Estimates from a network trained on simulations for real and hypothetical materials:

| crystal | symmetry | system | method | lattice thermal conductivity κL [W m⁻¹ K⁻¹] |
|---|---|---|---|---|
| AsMnNaO5 | P-1 | at 300 K | ML-r2SCAN+U | 5.1 |
| BaScF5 | Immm | at 300 K | ML-r²SCAN | 1.79 |